Estimated by a model fitted to DFT

When bismuth oxyselenide (112) [I4/mmm] on top of bismuth oxychloride (001) [P4/nmm] is calculated with ML-predicted r2SCAN+rVV10, the work of interfacial separation is 0.31 J m⁻².